MoNi₈ [I4/mmm]; ML-r2SCAN; Drude plasma frequency: 3.62 eV
Ag₂AlGeTe₄ [Pmn2₁]; ML-r2SCAN+rVV10; Drude plasma frequency: 2.09 eV
Mo₆RhNb₁₂ [Immm]; ML-r2SCAN; Drude plasma frequency: 5.40 eV
YTi₆Al₆ZnPdPt [P2/m]; ML-r2SCAN; Drude plasma frequency: 2.16 eV
Y8Ag2In [Imm2]; ML-r2SCAN; Drude plasma frequency: 1.58 eV
Er₂PdH₆ [I4/mmm]; ML-r2SCAN; Drude plasma frequency: 3.91 eV
YIn₂S₄ [Cmcm]; ML-r2SCAN; Drude plasma frequency: 2.53 eV
Ca₃AgSn [Cmcm]; ML-r2SCAN; Drude plasma frequency: 2.79 eV
HfTaFe₂ [Fm3̄m]; ML-r2SCAN; Drude plasma frequency: 4.43 eV
YP [Fm3̄m]; ML-r2SCAN, from the Fermi surface; average Drude plasma frequency: 1.74 eV
MgSi₂Sn₂ [P4/nmm]; ML-r2SCAN; Drude plasma frequency: 6.03 eV
La₂RuIr₃P₄ [P4̄m2]; ML-r2SCAN; Drude plasma frequency: 3.43 eV